# Approximate values from a learned model for possibly hypothetical materials (not calculations)

When Mg3Ni2Ru2 [R-3m, No. 166] is calculated with ML-r2SCAN meta-GGA, the cohesive energy per atom is 3.89 eV atom⁻¹. We ran ML-r2SCAN meta-GGA on Er8Hf3Be8SiO28 [Pmna, No. 53] and found that its cohesive energy per atom is 7.01 eV atom⁻¹. We ran ML-r2SCAN meta-GGA on Ba7Hf2Bi2O16 [C2, No. 5] and found that its cohesive energy per atom is 5.64 eV atom⁻¹. When Ga8Al7Ge2SnAs14 [P4mm, No. 99] is calculated with ML-r2SCAN meta-GGA, the cohesive energy per atom is 3.47 eV atom⁻¹. When AlIr5Ga6 [Cmmm, No. 65] is calculated with ML-r2SCAN meta-GGA, the cohesive energy per atom is 5.14 eV atom⁻¹. We ran ML-r2SCAN meta-GGA on CaAu2O6 [P42/mnm, No. 136] and found that its cohesive energy per atom is 3.51 eV atom⁻¹. When Na2NHSO3 [Pccn, No. 56] is calculated with ML-r2SCAN meta-GGA, the cohesive energy per atom is 4.00 eV atom⁻¹. When Li8Cu3I11 [I-4, No. 82] is calculated with ML-r2SCAN+rVV10, the cohesive energy per atom is 2.90 eV atom⁻¹. When HgMgS2 [P3m1, No. 156] is calculated with ML-r2SCAN meta-GGA, the cohesive energy per atom is 2.91 eV atom⁻¹. We ran ML-r2SCAN meta-GGA on YNiAlCo2 [P3m1, No. 156] and found that its cohesive energy per atom is 4.61 eV atom⁻¹. We ran ML-r2SCAN meta-GGA on KSr2Ge3O8(OH) [P-1] and found that its cohesive energy per atom is 4.97 eV atom⁻¹. We ran ML-r2SCAN+rVV10 on Ho4Al2Ag2SeS3 [R-3m] and found that its cohesive energy per atom is 5.08 eV atom⁻¹. When LaZnO2 [P21/m, No. 11] is calculated with ML-r2SCAN meta-GGA, the cohesive energy per atom is 5.39 eV atom⁻¹. When Zn3RuRhAu2 [P6mm, No. 183] is calculated with ML-r2SCAN meta-GGA, the cohesive energy per atom is 3.41 eV atom⁻¹. We ran ML-r2SCAN meta-GGA on pentahydroborite (CaB2O(OH)6·2H2O) and found that its cohesive energy per atom is 4.56 eV atom⁻¹. When Hf5Ru [C2/m, No. 12] is calculated with ML-r2SCAN meta-GGA, the cohesive energy per atom is 6.60 eV atom⁻¹.